Surrogate-model predictions

## wurtzite AlN (P6$_{3}$mc), Ag–Zn complex ($\mathrm{Ag_{Al}}$–$\mathrm{Zn_{Al}}$)
surrogate HSE results
binding energy (positive if they attract) (Ag_Al(+1) + Zn_Al(0) → Ag_Al–Zn_Al(+1)): 0.22 eV

## 4H-SiC (P6$_{3}$mc), Lu–vacancy complex ($\mathrm{Lu_{Si}}$–$\mathrm{V_{C}}$)
ML-predicted HSE results
binding energy (positive if they attract) (Fermi level at mid-gap): 3.31 eV

## tetragonal rutile SnO$_{2}$, Si–C complex ($\mathrm{Si_{Sn}}$–$\mathrm{C_{i}}$)
surrogate HSE results
binding energy (positive if they attract) (between neutral defects): 1.44 eV

## c-Si, As–Na complex ($\mathrm{As_{Si}}$–$\mathrm{Na_{i}}$)
ML-HSE results
binding energy (positive if they attract) (between neutral defects): 0.09 eV

## wurtzite GaN (P63mc), Re on Ga's site next to Sc on Ga's site
ML-predicted HSE results
binding energy (positive if they attract) (Re_Ga(+2) + Sc_Ga(0) → Re_Ga–Sc_Ga(+2)): 0.16 eV

## hafnon (HfSiO$_{4}$), F–Si complex ($\mathrm{F_{O}}$–$\mathrm{Si_{Hf}}$)
surrogate HSE results
binding energy (positive if they attract) (between neutral defects): 2.23 eV

## monoclinic HfO$_{2}$ (P2$_{1}$/c), Lu–Mo complex ($\mathrm{Lu_{Hf}}$–$\mathrm{Mo_{Hf}}$)
ML-estimated HSE results
binding energy (positive if they attract) (Lu_Hf(-1) + Mo_Hf(-1) → Lu_Hf–Mo_Hf(-2)): -0.21 eV

## A-La$_{2}$O$_{3}$, C–La complex ($\mathrm{C_{i}}$–$\mathrm{La_{i}}$)
ML-estimated HSE results
binding energy (positive if they attract) (between neutral defects): 3.63 eV

## rutile GeO$_{2}$, Ca–vacancy complex ($\mathrm{Ca_{Ge}}$–$\mathrm{V_{Ge}}$)
ML-HSE results
binding energy (positive if they attract) (Ca_Ge(+2) + v_Ge(0) → Ca_Ge–v_Ge(+2)): 2.75 eV

## α-Al2O3 (R-3c), Ca on Al's site next to W on Al's site
estimated HSE results
binding energy (positive if they attract) (Ca_Al(-1) + W_Al(-1) → Ca_Al–W_Al(-2)): -0.19 eV

## zinc-blende SiGe (F-43m), P on Ge's site next to vanadium (V, which isn't a vacancy) on Si's site, an ordered alloy
ML-predicted HSE results
binding energy (positive if they attract) (between neutral defects): 1.29 eV

## monoclinic ZrO$_{2}$, Ag–C complex ($\mathrm{Ag_{Zr}}$–$\mathrm{C_{O}}$)
surrogate HSE results
binding energy (positive if they attract) (Ag_Zr(-3) + C_O(+6) → Ag_Zr–C_O(+3)): 4.13 eV